Estimated by a model fitted to DFT

Formula  Theory  Remark  Result
P6/mmm YSi2(10-10) on Fm-3m CaF2(111)  ML-predicted r2SCAN+rVV10  this method failed a lab check: work of separation  work of separation per unit area 0.34 J m-2
iridium oxide (110) grown on magnesium bromide (0001)  ML-predicted r2SCAN+rVV10  this method failed a lab check: work of separation  work of separation per unit area 0.33 J m-2
diyttrium carbide (10-14) grown on Ba2ZnSb2 (010)  ML-predicted r2SCAN+rVV10  this method failed a lab check: work of separation  work of separation per unit area 0.93 J m-2
nickel (001) deposited on tungsten trioxide (−101)  ML-predicted r2SCAN+rVV10  this method failed a lab check: a work of adhesion's change between two substrates  interface separation energy 1.2 J m-2
pentamolybdenum trisilicide (110) grown on Co2FeAl (110)  ML-predicted r2SCAN+rVV10  -  work of separation per unit area 4.13 J m-2
aluminum (110) grown on manganese bismuth (10-10)  ML-predicted r2SCAN+rVV10  -  work of separation per unit area 1.13 J m-2
P4/mmm TiAl(110) on Pmmn TaNi3(001)  ML-predicted r2SCAN+rVV10  -  work of separation per unit area 4.07 J m-2
Fm-3m NaI(100) on P42/mnm FeF2(001)  ML-predicted r2SCAN+rVV10  -  work of separation per unit area 0.92 J m-2
tantalum diantimonide (20-1) grown on erbium (10-10)  ML-predicted r2SCAN+rVV10  -  work of separation per unit area 2.54 J m-2
TbZn (111) grown on molybdenum diselenide (0001)  ML-predicted r2SCAN+rVV10  this method failed a lab check: work of separation  work of separation per unit area 1.63 J m-2
potassium telluride (111) grown on AgLaOS (001)  ML-predicted r2SCAN+rVV10  -  work of separation per unit area 0.91 J m-2
potassium auride oxide (110) grown on dysprosium oxide (110)  ML-predicted r2SCAN+rVV10  -  work of separation per unit area 0.99 J m-2
Fd-3m Si(110) on P4/nmm NdSF(001)  ML-predicted r2SCAN+rVV10  -  work of separation per unit area 1.08 J m-2
I-42d CdSnP2(100) on P-4m2 AlInP2(100) [zincblende (110)]  ML-predicted r2SCAN+rVV10  -  work of separation per unit area 1.11 J m-2
zinc orthostannate (100) [spinel (110)] grown on cesium hexafluorogermanate (110)  ML-predicted r2SCAN+rVV10  -  work of separation per unit area 0.9 J m-2
P42/mnm IrO2(101) on C2/c CaGa4O7(100)  ML-predicted r2SCAN+rVV10  this method failed a lab check: work of separation  work of separation per unit area 2.3 J m-2